# Estimates from a network trained on simulations (not simulated directly)

| compound | functional | remark | work of separation [J/m²] |
|---|---|---|---|
| CuPd(110) on YAlO3(001) (orthorhombic perovskite structure) | ML-r2SCAN+rVV10 | this method failed a lab check | 1.46 |